Surrogate-model predictions (not calculations).

We ran ML-DD-r²SCANH with spin-orbit coupling on SnNi12Cd3Te16 [I-43m] and found that its estimated band-gap energy is 0.56 eV.
We ran ML-HSE06 on ScAsSe3 [Pnma] and found that its estimated band-gap energy is 1.20 eV.
We ran ML-HSE06 on Ho4Si2O7S3 [I41/amd] (remark: 4f levels left out) and found that its estimated band-gap energy is 3.65 eV.
When LuHf2O5Cl [P21/c] is calculated with ML-DD-r²SCANH with spin-orbit coupling, the estimated band-gap energy is 6.89 eV.
When Rb3Gd3Ti5Cu4O18 [Cmmm] is calculated with ML-HSE06, the estimated band-gap energy is 2.54 eV.
When BeAl15Hf7O36(AsO4) [P1] is calculated with ML-HSE06, the estimated band-gap energy is 5.80 eV.
When FrTl2NpCl8 [P2/m] is calculated with ML-HSE06, the estimated band-gap energy is 0.80 eV.
We ran ML-HSE06 on ordered Hf0.125Zr0.375Ti0.5O2 [P21/m] and found that its estimated band-gap energy is 4.58 eV.
When AlTe [P63/mmc] is calculated with ML-HSE06, the estimated band-gap energy is 1.38 eV.
We ran ML-HSE06 on CsMg4Sb2P [P4/mmm] and found that its estimated band-gap energy is 1.39 eV.
We ran ML-HSE06 on KZnNpSe3 [Cmcm] and found that its estimated band-gap energy is 1.66 eV.
We ran ML-HSE06 on Pm4Nd16Sc9Sb3Se32 [R-3] (remark: 4f levels left out) and found that its estimated band-gap energy is 0.00 eV.
When Zn3(PO4)2·H2O [P21/c] is calculated with ML-HSE06, the estimated band-gap energy is 5.74 eV.
We ran ML-HSE06 on Cu3TeS4 [Pmn21] and found that its estimated band-gap energy is 0.00 eV.
When ordered Na3Ta0.125Nb0.875O4 [R3m] is calculated with ML-HSE06, the estimated band-gap energy is 5.17 eV.
We ran ML-evGW0 on KLi3TiTeSe3 [Pnma] and found that its estimated band-gap energy is 3.80 eV.